This document contains no calculations or measurements, only machine-learned estimates of what each named method would give. Some random noise has been added.

Property: relaxed film-substrate work of separation; system: ZrC(001) (rock salt structure) coated with Al3Sc(111), with Zr at a dose of 8.3e14 cm^-2 at the boundary (remark: not checked against measurements); surrogate r2SCAN value: 2.56 J/m2.
The surrogate r2SCAN data give the relaxed film-substrate work of separation for the Tl(0001)/TiC(001) (rock salt structure) stack with H at a coverage of 2/3 ML between the layers (remark: not checked against measurements) as 0.29 J/m².
The binding energy (separated minus paired, all defects neutral) that surrogate HSE06 assigns to a single Zn interstitial paired with W occupying one Al site at nearest-neighbour distance in Al2O3 (C2/m) is 0.6 eV.
At the surrogate HSE06 level, the defect-pair binding energy for Re occupying one B site directly beside the N monovacancy in bulk hexagonal BN (remark: all defects neutral) is 3.9 eV.
For an extra Cl atom between lattice sites at the buried interface of CoAl (CsCl type)-covered Si(001) (remark: an idealized interface), we find the surrogate r2SCAN best-site segregation energy (interface minus semiconductor interior) to be -4.61 eV.
We report the surrogate HSE06 pair stabilization energy (energy saved by combining two neutral defects into a neutral complex) for one As atom in place of a host Cu atom and the Si-on-O substitution side by side in cuprite Cu2O as 1.07 eV.
For a system consisting of the Na interstitial at the buried interface of RhSi (FeSi type)-covered Ge(110) (remark: an idealized interface), the surrogate r2SCAN minimum segregation energy (interface minus semiconductor interior, at the most favourable site) is -1.7 eV.
The surrogate r2SCAN functional places the segregation energy (dopant energy at the best interface site minus that inside the semiconductor) for the S-on-Si substitution at the SiGe(001) face beneath a layer of amorphous Al0.6Hf0.4O1.7 (remark: an idealized interface; a learned potential made the glass) at -1.3 eV.
